| Compound | Space group | Case | Theory | Result |
|---|---|---|---|---|
| CaSc₅Ga₅SiAu₄ | R3̄m | - | ML-r2SCAN | spectral reflectance R(λ) at 550 nm 54.0 % |
| Ge16H28N6O16Ni2 | P-1 | - | ML-r2SCAN+rVV10 shifted to the HSE06 gap | optical constant n at 589 nm 1.85 |
| MnPdPtAu | P4mm | - | ML-r2SCAN | T_vis of a 10 nm film 19.1 % |
| PuBi₂S₆ | Pnnm | - | ML-r2SCAN shifted to the HSE06 gap | birefringence in the long-wavelength limit 0.33 |
| CuIr₃Hf₄ | I4/mmm | - | ML-r2SCAN | spectral reflectance R(λ) at 633 nm 56.0 % |
| Ag₂KRb₃As₂ | Pm | - | ML-r2SCAN+rVV10 | energy separation to the next conduction band 0.36 eV |
| Ru₂SiB₂ | I4/mmm | - | ML-r2SCAN | Debye temperature 690 K |
| Zn₅AuTi₆ | Cmmm | - | ML-r2SCAN | average interband ε₂ between 800 and 2500 nm 30.5 |
| WMnCa₂O₆ | Fm3̄m | - | ML-r2SCAN+U | Weiss constant θ -51 K |
| ScMgAgF₆ | P3̄1c | - | ML-r2SCAN | ab-plane effective electron mass 0.66 m₀ |
| Li2MnF5 | P21/c | - | ML-r2SCAN+U | spacing between the uppermost valence band and the next one of like spin 0.003 eV |
| MgGeSb2 | I-42d | - | ML-r2SCAN | maximum e31,f 0.064 C/m² |
| BaGe7N10 | Pc | neutral Ba vacancy, Ba-rich | ML-r2SCAN | ΔM_tot 1.57 Bohr magnetons |
| Y₂Ba₄Te₂S₅ | P4/mbm | - | ML-r2SCAN+rVV10 shifted to the HSE06 gap | birefringence in the long-wavelength limit 0.064 |
| AuCo₂Ca | R3̄m | - | ML-r2SCAN | cohesive energy with SOC 3.90 eV per atom |
| Hf₆PdY₂ | P3̄m1 | - | ML-r2SCAN | interband ε2 at 0.75 eV 49.6 |